Predictions of a model fitted to DFT for known or invented materials

Pnna BiNbO<sub>4</sub>(110) on a P-3m1 Ag<sub>2</sub>F(10-10) substrate; ML-r²SCAN+rVV10 (remark: this method failed a lab check); work of separation (WoS): 1.04 J/m^2
a-SiO<sub>2</sub>/a-HfO<sub>2</sub> interface with Tl–Nb oxide interlayer (cation ratio 75:25); ML-DFT (r2SCAN) (remark: a learned potential made the glass; this method failed a lab check; the HfO2 is largely crystalline); threshold voltage shift: -0.978 V
K9Mg4V9O4F31 (space group Pm); ML-r²SCAN+U+rVV10; modulus of rigidity: 40.3 GPa
Nb3Se5Br7 (space group P21/m); ML-hybrid DFT (HSE06); estimated band-gap energy: 1.82 eV
RbGaCr<sub>2</sub>O<sub>8</sub> (space group #136); ML-DFT (r2SCAN) (remark: without LO-TO splitting); highest-frequency Γ mode without LO–TO splitting: 1041 cm^-1
Mg<sub>2</sub>HfS<sub>4</sub> (space group #62); ML-r²SCAN and r²SCAN+rVV10; static dielectric constant κ: 14.7
Fe<sub>5</sub>Rh<sub>6</sub>Ca (space group #71); ML-DFT (r2SCAN); formation energy: -0.25 eV/atom
amorphous silicon aluminum oxynitride (Si<sub>0.89</sub>Al<sub>0.11</sub>O<sub>0.134</sub>N<sub>1.207</sub>); ML-DFT (r2SCAN) (remark: a learned potential made the glass); ε(0): 8.5